formula; functional; remark; static dielectric constant
amorphous W/Sn-doped GeO2 (15 cation % W and 5 cation % Sn); ML-r2SCAN; a learned potential made the glass; 6.48
amorphous Sc-Al-Mg-B-O (cation ratio Sc:Al:Mg:B = 38:35:16:11); ML-r2SCAN; a learned potential made the glass; 12.2
amorphous Si28.6Ca15.4O23N33.1; ML-r2SCAN; a learned potential made the glass; 10.4
amorphous Bi36.1B5.1Ba1.3O46.6N10.9; ML-r2SCAN; a learned potential made the glass; 24.8
amorphous Si-Zr-B-O (cation ratio Si:Zr:B = 73:17:10); ML-r2SCAN; a learned potential made the glass; 5.20
amorphous Hf-Lu-Zr-O (cation ratio Hf:Lu:Zr = 66:29:5); ML-r2SCAN; a learned potential made the glass; 18.1
amorphous Si82N14B4 at 2.387 g/cm³; ML-r2SCAN; a learned potential made the glass; 17.2
amorphous B-P-Mg-Si-O (cation ratio B:P:Mg:Si = 51:24:22:3); ML-r2SCAN; a learned potential made the glass; 4.80
amorphous Al-Hf-Ti-O (cation ratio Al:Hf:Ti = 66:21:13); ML-r2SCAN; a learned potential made the glass; 12.8
amorphous barium-germanium-antimony-selenium (46 at.% Ba, 12 at.% Ge, 30 at.% Sb and 12 at.% Se); ML-r2SCAN; a learned potential made the glass; 20.4
amorphous Ge73Si27 oxide; ML-r2SCAN; a learned potential made the glass; 5.04
amorphous Ta-Al-La-O (cation ratio Ta:Al:La = 75:14:11); ML-r2SCAN; a learned potential made the glass; 17.2
amorphous B22.8Si13.9Y5.5O33N24.9; ML-r2SCAN; a learned potential made the glass; 6.92
amorphous Ti-La-Zn-O (cation ratio Ti:La:Zn = 51:42:7); ML-r2SCAN; a learned potential made the glass; 24.8
amorphous La98Sc2 oxynitride with 50% N; ML-r2SCAN; a learned potential made the glass; 28.3
amorphous arsenic-antimony-selenium-sulfur (14 at.% As, 19 at.% Sb, 31 at.% Se and 36 at.% S); ML-r2SCAN; a learned potential made the glass; 15.3